Estimated by a model fitted to DFT

Crystal  Functional  Remark  Work of separation [J/m²]
Pm-3m MgAu(110) on top of P-1 Ca2V2O7(001)  surrogate r2SCAN+rVV10  this method failed a lab check: work of separation  1.24
P4/mbm Nb3Si2(110) on top of P-31m InSiTe3(0001)  surrogate r2SCAN+rVV10  this method failed a lab check: work of separation  1.66
P42/n Hf3Ge(100) on top of Pm-3m TiRe(110)  surrogate r2SCAN+rVV10  -  4.15
Fd-3m ScNi2(110) on P63/mmc InSe(0001)  surrogate r2SCAN+rVV10  this method failed a lab check: work of separation  1.69
I4/mmm VNi3(001) on top of Fm-3m Ag(100)  surrogate r2SCAN+rVV10  -  2.98
Fd-3m CoAl2O4(111) on top of Pnma NdRhO3(011)  surrogate r2SCAN+rVV10  -  2.67
Pm-3m TaIr3(100) on top of P-4m2 InGaSb2(001) [zincblende (100)]  surrogate r2SCAN+rVV10  this method failed a lab check: work of separation  3.34
Fm-3m Ni(100) on top of P63mc CdS(10-10)  surrogate r2SCAN+rVV10  this method failed a lab check: work of separation  1.82
Pbcn W2C(010) on top of Pnma CoB(001)  surrogate r2SCAN+rVV10  -  5.1
Zn(0001)/orthorhombic perovskite-type YAlO3(010) stack  surrogate r2SCAN+rVV10  this method failed a lab check: a work of adhesion's change between two substrates  1.34
Pb(001)/rutile-type ZnF2(100) stack  surrogate r2SCAN+rVV10  this method has passed no lab check, and failed one on pairs that react  0.39
P63/mcm Zr5Al3C(0001) on top of P-3m1 Ag2BaS2(0001)  surrogate r2SCAN+rVV10  this method failed a lab check: work of separation  2.1
P-6m2 WC(10-10) on top of P6/mmm BaAg5(0001)  surrogate r2SCAN+rVV10  -  2.42
Pm-3m YPt3(111) on top of Fm-3m Au(100)  surrogate r2SCAN+rVV10  -  2.92
P6/mmm ThIr5(11-21) on P-6m2 ZrTe(10-11)  surrogate r2SCAN+rVV10  -  3.59
Imma Zn2SnO4(101) [spinel (111)] on top of P42/nmc ZrO2(101)  surrogate r2SCAN+rVV10  -  1.01
Pm-3m TiRu(110) on P63/mmc Ti(10-10)  surrogate r2SCAN+rVV10  -  4.58
Fm-3m Ag(100) on top of Pm-3m PbTiO3(100)  surrogate r2SCAN+rVV10  this method failed a lab check: work of separation  1.06
Fm-3m ThGe(100) on top of Pm-3m CsCl(100)  surrogate r2SCAN+rVV10  this method failed a lab check: work of separation  0.56
Pm-3m ScPt3(100) on top of R-3m AgScO2(0001)  surrogate r2SCAN+rVV10  this method failed a lab check: work of separation  2.24
I4/mmm Pt2Si(112) on top of P-4m2 Si3Ge(110) [diamond structure (100)]  surrogate r2SCAN+rVV10  this method failed a lab check: work of separation  2.56
I4/m Hf5Te4(110) on top of Fd-3m LaNi2(100)  surrogate r2SCAN+rVV10  -  1.94
P63/m Nb3Te4(10-10) on top of Fd-3m Si(100)  surrogate r2SCAN+rVV10  this method failed a lab check: work of separation  1.19
Cmc21 BaZnF4(110) on top of R-3 CaPdF6(01-12)  surrogate r2SCAN+rVV10  -  0.59